crystal; symmetry; system; method; remark; result
Fe2GaCl8; Cm; (011) surface, from the bulk band edges; ML-HSE06; -; ionization potential 7.8 eV
SrO3; Aea2, no. 41; Li_Sr center; an ML model of the study of a defect (r2SCAN, against HSE06's band edges, with one trapped carrier's self-interaction removed); further charges may be stable; energy of formation of the defect with the Fermi energy at the gap centre, in the growth limit that favours it -0.2 eV
Tb2ZnS4; Pnma; -; ML-r²SCAN; -; r2SCAN electronic dielectric constant 5.5
Mg2CdHgSe4; I-42m, no. 121; V_Hg center; ML-HSE06; further charges may be stable; (0/-) thermodynamic transition level above the valence band edge 0.9 eV
GaAs/In0.375Al0.625As0.75P0.25 heterojunction, pseudomorphic on InP(001); -; -; ML-HSE06 + SOC; this method failed a lab check; valence band lineup (GaAs measured from In0.375Al0.625As0.75P0.25) 0.5 eV
GeAs; Cmc2_1, no. 36; (010) face; ML-r²SCAN; -; ionization potential 5.3 eV
TaAl3 deposited on Si(110), with Er segregation; -; -; ML-r2SCAN with HSE06 band edges; "this method failed a lab check; 4f levels left out"; φBn 0.3 eV
a-Ir57N40O3 (2.909 g/cm3); -; -; ML-r²SCAN; a learned potential made the glass; dielectric constant κ (static) 17
TbZn(100) [Pm-3m]/ZnO(10-10) [P6_3mc]; -; -; ML-r2SCAN+rVV10 with HSE06 band edges; "this method failed a lab check; 4f levels left out"; φBn -0.2 eV
CrPd5Se; P4/mmm, no. 123; -; ML-PBEsol; -; predicted E_gap 0.0 eV
Ba2Sb4O7Cl; P1, no. 1; -; ML-r2SCAN+U; -; predicted E_gap 1.6 eV
a-Ga21Ge7Se72; -; -; ML-r2SCAN with HSE06's shift; "a learned potential made the glass; this method failed a lab check"; predicted band gap energy by the Tauc method 1.5 eV